# Neural-network predictions for possibly hypothetical materials

[ML-r²SCAN+rVV10 with HSE06 band edges] orthorhombic RbGe3As3 in No. 62, Sn atom occupying an As lattice site (remark: further charges may be stable): ε(0/-) − E_v = 0.2 eV
[ML-hybrid DFT (HSE06)] orthorhombic GaTaO4 in No. 60, Ta vacancy (remark: further charges may be stable): ε(0/-) − E_v = 1.8 eV
[ML-r²SCAN+rVV10 with HSE06 band edges] orthorhombic GaAl4Sb5 in No. 44, Si atom occupying a Ga lattice site (remark: further charges may be stable): ε(0/-) − E_v = 1.4 eV
[ML-hybrid DFT (HSE06)] monoclinic K2MgBe2Se4 in No. 12, F atom occupying a Se lattice site (remark: further charges may be stable): ε(0/-) − E_v = 3.0 eV
[ML-hybrid DFT (HSE06)] hexagonal AgAuFr2O4 in No. 187, O interstitial (remark: further charges may be stable): ε(0/-) − E_v = 1.6 eV
[ML-hybrid DFT (HSE06)] Ba(AsF6)2 in P1, Ge on As's site (remark: further charges may be stable): ε(0/-) − E_v = 2.2 eV
[ML-r²SCAN with HSE06 band edges] monoclinic Be2SiGe2P3N in No. 15, Be vacancy (remark: further charges may be stable): ε(0/-) − E_v = 0.1 eV
[ML-hybrid DFT (HSE06)] Ag3PSe4 in Pmn21, F on Se's site (remark: further charges may be stable): ε(0/-) − E_v = 1.0 eV
[ML-hybrid DFT (HSE06)] tetragonal Na3SnHgTe2As in No. 122, Cu atom occupying a Sn lattice site (remark: further charges may be stable): ε(0/-) − E_v = 0.1 eV
[ML-hybrid DFT (HSE06)] CuP2Se in Pbca, Br on Se's site (remark: further charges may be stable): ε(0/-) − E_v = 0.8 eV
[ML-r²SCAN with HSE06 band edges] orthorhombic Mg2ZrO4 in No. 74, Li atom occupying a Mg lattice site (remark: further charges may be stable): ε(0/-) − E_v = 1.2 eV
[ML-r²SCAN with HSE06 band edges] C13H13NOS in P21, interstitial O (remark: further charges may be stable): ε(0/-) − E_v = 3.0 eV
[ML-hybrid DFT (HSE06)] Ba2AuAs in Fm-3m, interstitial H (remark: further charges may be stable): ε(0/-) − E_v = 0.8 eV
[ML-r²SCAN with HSE06 band edges] monoclinic Li3Cu3Si4Hg3S12 in No. 14, Ga atom occupying a Si lattice site (remark: further charges may be stable): ε(0/-) − E_v = 0.3 eV
[ML-r²SCAN+rVV10 with HSE06 band edges] BaAg2SeS in C2/m, Ba vacancy (remark: further charges may be stable): ε(0/-) − E_v = 0.1 eV
[ML-r²SCAN with HSE06 band edges] AgAl3As2Se2 in P-4m2, Ge on As's site (remark: further charges may be stable): ε(0/-) − E_v = 0.6 eV
[ML-r²SCAN with HSE06 band edges] monoclinic Ti2Ir2BiGe in No. 6, Ge vacancy (remark: further charges may be stable): ε(0/-) − E_v = 0.5 eV
[ML-r²SCAN with HSE06 band edges] SiAs4Te7 in P-3m1, Al on Si's site (remark: further charges may be stable): ε(0/-) − E_v = 0.0 eV
[ML-DD-RSH-CAM] rhombohedral K2Ti(NH2)6 in No. 148, K vacancy (remark: further charges may be stable): ε(0/-) − E_v = 2.1 eV
[ML-hybrid DFT (HSE06)] monoclinic GeSi7As6 in No. 12, C atom occupying an As lattice site (remark: further charges may be stable): ε(0/-) − E_v = 0.2 eV
[ML-DD-RSH-CAM] Al6As4O15 in C2/c, Ge on As's site (remark: further charges may be stable): ε(0/-) − E_v = 3.5 eV
[ML-DD-RSH-CAM] InGaN2 in Pmc21, Mg on In's site (remark: further charges may be stable): ε(0/-) − E_v = 0.2 eV
[ML-r²SCAN with HSE06 band edges] YBS3O12 in C2/c, Cl on O's site (remark: further charges may be stable): ε(0/-) − E_v = 3.8 eV
[ML-hybrid DFT (HSE06)] monoclinic Mg2ZnS3 in No. 9, N atom occupying a S lattice site (remark: further charges may be stable): ε(0/-) − E_v = 1.0 eV
[ML-r²SCAN+rVV10 with HSE06 band edges] orthorhombic BaIn2Se4 in No. 70, Se-on-In antisite (remark: further charges may be stable): ε(0/-) − E_v = 1.2 eV
[ML-r²SCAN with HSE06 band edges] monoclinic YAg3P2S8 in No. 15, N atom occupying a S lattice site (remark: further charges may be stable): ε(0/-) − E_v = 0.6 eV
[ML-hybrid DFT (HSE06)] orthorhombic SrGa2S4 in No. 70, vanadium atom occupying a Ga lattice site (remark: further charges may be stable): ε(0/-) − E_v = 2.9 eV
[ML-hybrid DFT (HSE06)] In2GaN3 in P61, interstitial N (remark: further charges may be stable): ε(0/-) − E_v = 1.7 eV
[ML-hybrid DFT (HSE06)] triclinic SrSi7P10 in No. 1, Zr atom occupying a Sr lattice site (remark: further charges may be stable): ε(0/-) − E_v = 1.4 eV
[ML-hybrid DFT (HSE06)] tetragonal Cu2MgSnTe4 in No. 121, Bi atom occupying a Sn lattice site (remark: further charges may be stable): ε(0/-) − E_v = 0.6 eV
[ML-hybrid DFT (HSE06)] tetragonal Hf2Ni2GaBi in No. 122, Sb atom occupying a Bi lattice site (remark: further charges may be stable): ε(0/-) − E_v = 0.7 eV
[ML-DD-RSH-CAM] triclinic KH2S3 in No. 2, S vacancy (remark: further charges may be stable): ε(0/-) − E_v = 3.7 eV